* MnAs2 (I4122): ML-r2SCAN in-plane electron effective mass m*ab 0.6 m0
* trigonal InGeAsSe (P3m1): ML-r²SCAN+rVV10 in-plane electron effective mass m*ab 0.13 m0
* trigonal HgWTeO6 (P312): ML-r2SCAN in-plane electron effective mass m*ab 0.6 m0
* trigonal Lu2O2(CN2) (P-3m1): ML-r2SCAN in-plane electron effective mass m*ab 0.6 m0
* KPtAlH6 (P312): ML-r2SCAN in-plane electron effective mass m*ab 0.5 m0
* Ba8P5F (I-4): ML-r²SCAN+rVV10 in-plane electron effective mass m*ab 0.6 m0
* NdMg2H7 (P41212): ML-r2SCAN in-plane electron effective mass m*ab 1.5 m0
* trigonal ScPtPaO6 (P-31c): ML-r²SCAN+U in-plane electron effective mass m*ab 4 m0
* trigonal CsSO3Cl (P-3m1): ML-r2SCAN in-plane electron effective mass m*ab 1.2 m0
* Rb2TlSc3F12 (R-3m): ML-r2SCAN in-plane electron effective mass m*ab 4 m0
* rhombohedral RaCo4O8 (R-3m): ML-r²SCAN+U in-plane electron effective mass m*ab 5 m0
* tetragonal NaK3F4 (I-42m): ML-r²SCAN+rVV10 in-plane electron effective mass m*ab 0.6 m0